Surrogate-model predictions (not simulated directly).

Q: What does ML-r2SCAN+U+rVV10 and HSE06 give for Y2Mn4O9 (Pmmn)?
A: The birefringence is 0.152.

Task: estimate the ML-r2SCAN+rVV10 result for La5Pd2Te2 (P3).
Answer: formation energy with spin-orbit coupling -1.15 eV/atom